Every entry in this file is a machine-learned estimate of what the listed functional would return, not a calculated or measured result. Some random noise has been added.

Entry for Bi on O's site next to interstitial Ni in cubic Sc2O3 (Ia-3): ML-predicted DFT-HSE06 complex binding energy (neutral defects, positive if bound) = 3.73 eV.
For Ag on Si's site next to interstitial Au in beta-Si3N4 (P63/m), the ML-predicted DFT-HSE06 binding energy Eb for neutral pair from neutral constituents (energy released on pairing) is about 2.1 eV.
We consider a vacancy of Zn next to Nb on In's site in InGaZnO4 (P2/m, an ordered alloy), for which the ML-predicted DFT-HSE06 E_bind (> 0 is attractive) for neutral pair from neutral constituents is 4.0 eV.
In the case of F on O's site next to interstitial Pt in anatase TiO2 (I41/amd), the association energy (> 0 is attractive) for neutral pair from neutral constituents from ML-predicted DFT-HSE06 is 0.1 eV.
In the ML-predicted DFT-HSE06 description of the In–Re complex (InGa–ReGa) in 3C-GaP, the pairing energy (neutral defects, positive if bound) is about 0.53 eV.
The entry for Pt on Sr's site next to Te on O's site in tetragonal SrTiO3 (I4/mcm) records the ML-predicted DFT-HSE06 association energy for neutral defects (> 0 is attractive) as 2.2 eV.
The binding energy Eb for neutral defects (> 0 is attractive) obtained with ML-predicted DFT-HSE06 for a S atom occupying a N lattice site adjacent to interstitial Ag in AlN is 0.75 eV.
The ML-predicted DFT-HSE06 prediction for the binding energy of the complex for neutral defects (energy released on pairing) of a pair made of Si incorporated on the O sublattice and Ti incorporated on the Be sublattice in wurtzite BeO is 3.4 eV.
